Rough figures, taken from calculations and perturbed at random.

This section concerns Bi migration by the vacancy mechanism in SiC (P63mc, 4H, on Si's site, paired with a vacancy of Si, charge -2, unpaired electrons: 1), whose 2D migration barrier in the (0 0 1) plane in approximate HSE is 3.22 eV.
Approximate r²SCAN maximum saddle-point energy of jumps in which the solute moves for N migration by the vacancy mechanism in Y3Al5O12 (Ia-3d, garnet, on O's site, paired with a vacancy of O, charge -1) (remark: At the highest saddle the closed shell isn't the lowest electronic state): 3.4 eV.
Based on approximate r²SCAN, the E(solute at interface) − E(solute in bulk Si0.25Ge0.75) for Li_i at the Ge/Si0.25Ge0.75(001) heterointerface (1.59×10¹⁴ per cm²) (remark: the alloy is an ordered stand-in) is estimated at 0.10 eV.
In the approximate r²SCAN description of interfacial Sc occupying Ga or In lattice sites in the In0.5Ga0.5As/InP(001) heterostructure (0.72×10¹⁴ per cm²), the change in the band discontinuities ΔEv and ΔEc (In0.5Ga0.5As minus InP) is about -0.02 eV.
Note on GaBO3(10-14) (R-3c)/CaTiSiO5(100) (P21/c): conduction band discontinuity ΔEc (positive if higher in GaBO3) with approximate r2SCAN+rVV10 with HSE06 band edges is about 1.43 eV.
The relative energy when substituting for As in the first In0.5Al0.5As atomic layer (main interface site = 0) that approximate r²SCAN assigns to S in place of As or P at the interface of In0.5Al0.5As on InP(001) (1.43×10¹⁴ per cm²) is 0.0 eV.
The approximate r²SCAN partition energy in Al0.25Ga0.75As relative to GaAs for Mn in place of Al or Ga at the interface of Al0.25Ga0.75As on GaAs(001) (1.56×10¹⁴ per cm²) is 0.1 eV.
The approximate r2SCAN (Ansatz, on a learned potential's structure, mesh ang: 32) value of the segregation energy per defect for the molybdenum Σ = 3 (112) boundary with one compressed-site vacancy per 4-fold supercell is about 0.0 eV.
Density functional theory with approximate r2SCAN (VASP, relaxed) puts the change in electron Schottky barrier height for As substituting for Si in plane 5 (site 1, 4 Si neighbors) at the a-Ti0.50Si0.50/Si interface, sample 3 at about -0.34 eV.
In the approximate HSE description of substitutional scandium on the hafnium site adjacent to interstitial copper (Sc_Hf–Cu_i) in monoclinic HfO2, the transition level ε(0/+1) measured from the VBM is about 2.96 eV.
